Machine-learning estimates, not calculations

| compound | functional | remark | interfacial work of separation [J/m2] |
|---|---|---|---|
| PrCd(100) (Pm-3m) on top of Cs2PbCl6(111) (Fm-3m) | estimated r²SCAN+rVV10 | this method failed a lab check: work of separation | 2 |
| LaZn(110) (Pm-3m) on top of YGe(001) (Cmcm) | estimated r²SCAN+rVV10 | - | 1.9 |
| LiPb(10-11) (R-3m) on top of V2AlC(0001) (P6_3/mmc) | estimated r²SCAN+rVV10 | - | 2.8 |
| PaAs2(001) (P4/nmm) on top of ZrCoBi(100) (F-43m) | estimated r²SCAN+rVV10 | this method failed a lab check: work of separation | 2 |
| CsN3(100) (I4/mcm) on top of NaF(100) (Fm-3m) | estimated r²SCAN+rVV10 | - | 0.2 |
| NbN(10-10) (P-6m2) on top of Ir2Si(001) (Pnma) | estimated r²SCAN+rVV10 | - | 2.3 |
| IrGe(101) (Pnma) on top of ThCl4(001) (I4_1/amd) | estimated r²SCAN+rVV10 | this method failed a lab check: work of separation | 0.5 |
| NbB(010) (Cmcm) on top of TaN(11-20) (P-6m2) | estimated r²SCAN+rVV10 | - | 4 |
| Ag2BaSnSe4(010) (I222) on top of CaZn2As2(0001) (P-3m1) | estimated r²SCAN+rVV10 | - | 0.5 |
| TmTl(110) (Pm-3m) on top of P(010) (Cmce) | estimated r²SCAN+rVV10 | this method failed a lab check: work of separation | 1.6 |
| K2SnCl6(110) (Fm-3m) on top of VFeSb(110) (F-43m) | estimated r²SCAN+rVV10 | - | 1.6 |
| CoSi2(110) (Fm-3m) on top of Cr3C2(001) (Pnma) | estimated r²SCAN+rVV10 | - | 4.2 |
| LaRh(001) (Cmcm) on top of ZrIr3(111) (Pm-3m) | estimated r²SCAN+rVV10 | - | 3.1 |
| LuPd(111) (Pm-3m) on top of Cr(100) (Im-3m) | estimated r²SCAN+rVV10 | - | 2.7 |
| Fm-3m NiO(100) on I-42d CdSnAs2(110) | estimated r²SCAN+rVV10 | - | 0.7 |
| Pm-3m NdCd(110) on R-3 MgTiO3(01-12) | estimated r²SCAN+rVV10 | this method failed a lab check: work of separation | 1.4 |
| Ni2B(101) (I4/mcm) on top of NdSb(100) (Fm-3m) | estimated r²SCAN+rVV10 | - | 2.5 |
| Rh(111)–polar orthorhombic hafnia-type ZrO2(100) interface | estimated r²SCAN+rVV10 | this method failed a lab check: a work of adhesion's change between two substrates | 1.6 |
| TiSi2(010) (Cmcm) on top of Au(100) (Fm-3m) | estimated r²SCAN+rVV10 | - | 3 |
| R-3c Ti2O3(0001) on I4/mcm Zr2Ni(110) | estimated r²SCAN+rVV10 | - | 3.8 |
| Ag2SO4(001) (Fddd) on top of LiNbO2(0001) (P6_3/mmc) | estimated r²SCAN+rVV10 | - | 1.1 |
| Ti2O3(11-20) (R-3c) on top of RuAl(100) (Pm-3m) | estimated r²SCAN+rVV10 | - | 3.6 |
| Os(0001)–TaN-terminated Ta2N(10−11) interface | estimated r²SCAN+rVV10 | this method has passed no lab check, and failed one on pairs that react | 3.8 |
| Ru7B3(0001) (P6_3mc) on top of In2Ge2O7(010) (C2/m) | estimated r²SCAN+rVV10 | this method failed a lab check: work of separation | 2.5 |